ML estimates for real and hypothetical materials (not simulated directly)

With ML-r2SCAN, we obtain for the Mn–Pd antisite pair in trigonal Mn-Al-Ga-Pd compound MnAl4Ga10Pd [P-31m, #162] (charge: 0) a swap energy ΔE_swap for two nearby atoms of 0.05 eV.

Calculations on tetragonal ZnC4B2H4Br2 [I-4c2, #120] with ML-r2SCAN and r2SCAN+rVV10 yield an ε(0) of 4.67.

Calculations on interstitial H in Al3In6Ni3Sb4As7 [C2/c] with an ML model of the study of a defect (r2SCAN+rVV10, against HSE06's band edges) (remark: further charges may be stable) yield a formation energy of the defect with the Fermi level at mid-gap, under growth conditions that favour it of 1.38 eV.

Calculations on bilayer TaNi2TeSe with ML-r2SCAN+rVV10 (remark: this method failed a lab check) yield a work of adhesion (W_ad) of 0.366 J m⁻².

Calculations on the Ga2AsSb(110)–Ti5Sn3 interface with ML-r2SCAN yield an interface energy E_int of 0.08 J m⁻².

With ML-r2SCAN, we obtain for tetragonal calcium gold fluoride (CaAuF4) [I4/mcm, #140] an effective mass (holes) of 25.0 m_0.

Calculations on the a-Er0.6Lu0.4O1.8/4H-SiC interface with ML-r2SCAN with hybrid band edges (remark: a learned potential made the glass; this method failed a lab check; 4f levels left out) yield an electron barrier height of 0.10 eV.

With ML-r2SCAN, we obtain for amorphous Al67S33 oxynitride with 60% N (remark: a learned potential made the glass) a static relative permittivity of 10.4.

Calculations on orthorhombic calcium chromium nitride (Ca4CrN4) [Pnma, #62] with ML-r2SCAN yield a shear modulus μ of 44.7 GPa.

With ML-r2SCAN+rVV10 with HSE06 band edges, we obtain for a Cs2O(0001)/AlSe(0001) (R3m) heterostructure an E_v(Cs2O) - E_v(AlSe) of 1.28 eV.

With ML-r2SCAN+rVV10, we obtain for tetragonal Er-Cu-Al compound Er2CuAl [P4/mmm, #123] a heat of formation of -0.36 eV per atom.

Calculations on Sb on Sn's site in K2SnP2O7 [P3m1] with an ML model of the study of a defect (r2SCAN, against HSE06's band edges, with one trapped carrier's self-interaction removed) (remark: further charges may be stable) yield a formation energy of the defect with the Fermi level at mid-gap, under growth conditions that favour it of 1.02 eV.

Calculations on orthorhombic lanthanum tin silicide (La3SnSi) [Cmcm, #63] with ML-r2SCAN+rVV10 yield a bulk modulus B_0 of 50.9 GPa.

Calculations on the Ho–Pd antisite pair in tetragonal Y-Pd-Ho compound Y2Pd2Ho [P4/mbm, #127] (charge: 0) with ML-r2SCAN yield a swap energy ΔE_swap for two nearby atoms of 1.87 eV.

With ML-r2SCAN, we obtain for an isolated Ag impurity in hexagonal Hf (hafnium) [P63/mmc, #194] an enthalpy of solution from the pure element of 0.45 eV.

With an ML model of a learned potential, we obtain for amorphous Ge21As32Te29Se18 a mass density of 4.82 g cm⁻³.

Calculations on the (01-2) surface of LiScZr15O31 [P1] with ML-r2SCAN yield an ionization energy of 3.54 eV.

Calculations on monoclinic Sc5C2O3 [C2/m, #12] with ML-r2SCAN yield an estimated E_gap of 0.00 eV.

Calculations on Nd2Sm4Ti9Br6O24 [P-1] with ML-r2SCAN+rVV10 yield a bulk modulus B_0 of 74 GPa.

Calculations on BaHBr(101) on CaMg2As2(10-11) with ML-r2SCAN+rVV10 (remark: this method failed a lab check) yield an ideal work of separation (W_sep) of 0.56 J m⁻².

With ML-r2SCAN, we obtain for CuTa on amorphous SiO2 (remark: a learned potential made the glass) a work of separation with slabs frozen at the interface geometry of 0.91 J m⁻².

Calculations on a KF(100)/LaYO3(100) heterostructure with ML-r2SCAN+rVV10 with HSE06 band edges yield an E_v(KF) - E_v(LaYO3) of -3.31 eV.

Calculations on hexagonal Pt-Ir-Rh compound PtIr2Rh3(11-21) surface [P6/mmm, #191] with ML-r2SCAN yield a surface formation energy of 2.25 J m⁻².

Calculations on SrPd4O5 [I4/m] with ML-r2SCAN (remark: without LO-TO splitting) yield a top zone-centre optical mode of 591 cm^-1.

Calculations on monoclinic holmium rhodium oxide (HoRhO3) [P21/c, #14] with ML-PBEsol+U yield an ε(0) of 17.7.

With ML-r2SCAN with HSE06 band edges, we obtain for ErAu on Ga2AsP(110) (remark: this method failed a lab check; 4f levels left out) an n-type Schottky barrier of 0.90 eV.

With ML-r2SCAN+rVV10, we obtain for K(110) deposited on NbN(110) (rock salt type) (remark: this method failed a lab check) a separation work of 1.14 J m⁻².

Calculations on a (0001)-oriented surface of hexagonal protactinium boride (PaB2) [P6/mmm, #191] with ML-r2SCAN yield a vacuum work function of 3.10 eV.

With ML-r2SCAN on a learned potential's paths, we obtain for In migration by the interstitial mechanism in Ga7InAs8 [F-43m] (charge: 3, path: the easiest) an E_mig of 0.82 eV.

Calculations on amorphous C0.51N0.24Ni0.15Al0.1 (mass density 2.987 g cm⁻³) with ML-r2SCAN (remark: a learned potential made the glass) yield a static relative permittivity of 11.7.

Calculations on tetragonal Mg-Ag-Ga compound Mg2AgGa2 [P4222, #93] with ML-r2SCAN yield a shear modulus μ of 26.9 GPa.

Calculations on orthorhombic actinium aluminum telluride (Ac3AlTe6) [Cmc21, #36] with ML-r2SCAN yield an ε(0) of 12.8.